amorphous gallium scandium oxide (Ga0.64Sc0.36O1.5) | ML-r2SCAN meta-GGA (remark: a learned potential made the glass) | ΔEf -2.70 eV atom⁻¹
amorphous lanthanum tantalum silicon oxide (Ta/(La+Ta+Si) = 0.24, Si/(La+Ta+Si) = 0.23) | ML-r2SCAN meta-GGA (remark: a learned potential made the glass) | ΔEf -3.39 eV atom⁻¹
amorphous Ge–Si–As–S (4 at.% Ge, 6 at.% Si, 25 at.% As and 65 at.% S) | ML-r²SCAN+D3 (remark: a learned potential made the glass) | ΔEf -0.19 eV atom⁻¹
amorphous La54Sb46 oxynitride with 17% N | ML-r2SCAN meta-GGA (remark: a learned potential made the glass) | ΔEf -2.40 eV atom⁻¹
amorphous Ga–As–Te (10 at.% Ga, 53 at.% As and 37 at.% Te) | ML-r²SCAN+D3 (remark: a learned potential made the glass) | ΔEf 0.03 eV atom⁻¹
amorphous Te–Se (23 at.% Te and 77 at.% Se) | ML-r²SCAN+D3 (remark: a learned potential made the glass) | ΔEf 0.09 eV atom⁻¹
amorphous SiLaYON (25.7 at.% Si, 9.7 at.% La, 3.5 at.% Y, 40.9 at.% O and 20.2 at.% N) | ML-r2SCAN meta-GGA (remark: a learned potential made the glass) | ΔEf -2.55 eV atom⁻¹
amorphous aluminum silicon lanthanum oxide (Si/(Al+Si+La) = 0.35, La/(Al+Si+La) = 0.14) | ML-r2SCAN meta-GGA (remark: a learned potential made the glass) | ΔEf -3.15 eV atom⁻¹
amorphous As40Sr36Ti24 oxide | ML-r2SCAN meta-GGA (remark: a learned potential made the glass) | ΔEf -2.72 eV atom⁻¹
amorphous Si67Y33 oxynitride with 9% N | ML-r2SCAN meta-GGA (remark: a learned potential made the glass) | ΔEf -3.01 eV atom⁻¹
amorphous Au86Ta14 oxynitride with 29% N | ML-r2SCAN meta-GGA (remark: a learned potential made the glass) | ΔEf -1.16 eV atom⁻¹
amorphous SiMgTiON (20.7 at.% Si, 16.7 at.% Mg, 2.4 at.% Ti, 54.8 at.% O and 5.4 at.% N) | ML-r2SCAN meta-GGA (remark: a learned potential made the glass) | ΔEf -2.76 eV atom⁻¹
amorphous silicon strontium scandium oxide (Sr/(Si+Sr+Sc) = 0.09, Sc/(Si+Sr+Sc) = 0.06) | ML-r2SCAN meta-GGA (remark: a learned potential made the glass) | ΔEf -3.00 eV atom⁻¹
amorphous As–S (43 at.% As and 57 at.% S) | ML-r²SCAN+D3 (remark: a learned potential made the glass) | ΔEf -0.05 eV atom⁻¹
amorphous Si–Te–Se (18 at.% Si, 37 at.% Te and 45 at.% Se) | ML-r²SCAN+D3 (remark: a learned potential made the glass) | ΔEf -0.14 eV atom⁻¹
amorphous silicon lanthanum oxide (La/(Si+La) = 0.07) | ML-r2SCAN meta-GGA (remark: a learned potential made the glass) | ΔEf -2.98 eV atom⁻¹
amorphous SiAlTiYON (22.79 at.% Si, 12.92 at.% Al, 1.52 at.% Ti, 0.76 at.% Y, 47.75 at.% O and 14.26 at.% N) | ML-r2SCAN meta-GGA (remark: a learned potential made the glass) | ΔEf -2.51 eV atom⁻¹
amorphous As9Si6Te52S33 | ML-r²SCAN+D3 (remark: a learned potential made the glass) | ΔEf -0.05 eV atom⁻¹
amorphous SiYON (34.3 at.% Si, 3.8 at.% Y, 37.1 at.% O and 24.8 at.% N) | ML-r2SCAN meta-GGA (remark: a learned potential made the glass) | ΔEf -2.15 eV atom⁻¹
amorphous Si–As–Se–S (10 at.% Si, 18 at.% As, 8 at.% Se and 64 at.% S) | ML-r²SCAN+D3 (remark: a learned potential made the glass) | ΔEf -0.18 eV atom⁻¹
amorphous Si–As–Sb–Te (16 at.% Si, 6 at.% As, 8 at.% Sb and 70 at.% Te) | ML-r²SCAN+D3 (remark: a learned potential made the glass) | ΔEf 0.05 eV atom⁻¹
amorphous Al61Ta22Sb17 oxide | ML-r2SCAN meta-GGA (remark: a learned potential made the glass) | ΔEf -2.84 eV atom⁻¹
amorphous tellurium magnesium oxide (Mg/(Te+Mg) = 0.34) | ML-r2SCAN meta-GGA (remark: a learned potential made the glass) | ΔEf -1.83 eV atom⁻¹
amorphous SiTaMgON (16.4 at.% Si, 14.2 at.% Ta, 5.8 at.% Mg, 42.6 at.% O and 21 at.% N) | ML-r2SCAN meta-GGA (remark: a learned potential made the glass) | ΔEf -2.23 eV atom⁻¹